Surrogate-model predictions

film of L12 VRh$_3$(110) on orthorhombic Sc$_2$Se$_3$(001) by ML-r²SCAN+rVV10 (remark: this method failed a lab check: work of separation) => ideal work of separation 2.17 J m⁻²
film of trigonal SrZn$_2$P$_2$(10$\bar{1}$1) on orthorhombic Sr$_2$Ge(001) by ML-r²SCAN+rVV10 => ideal work of separation 0.78 J m⁻²
film of tetragonal Nb$_5$Te$_4$(110) on t-HfO$_2$(001) by ML-r²SCAN+rVV10 (remark: this method failed a lab check: work of separation) => ideal work of separation 0.99 J m⁻²
film of orthorhombic YGe(001) on hexagonal MoS$_2$(0001) by ML-r²SCAN+rVV10 (remark: this method failed a lab check: work of separation) => ideal work of separation 0.83 J m⁻²